Machine-learning estimates, not calculations

monoclinic TaSe3(10-1) on a hexagonal Ti2AlC(0001) substrate by ML-predicted r²SCAN+rVV10 => work of interfacial separation 2.7 J m-2